Estimated by a model fitted to DFT

α-Al2O3, In on Al's site next to interstitial K; estimated HSE06 (remark: shallow levels aren't counted); transition level for +1/-1 relative to the VBM: 6.97 eV
wurtzite ZnO (P63mc), Sr_Zn-Be_i pair; ML-predicted HSE06; binding energy (attraction positive) for Sr_Zn(0) + Be_i(+2) → Sr_Zn–Be_i(+2): 0.18 eV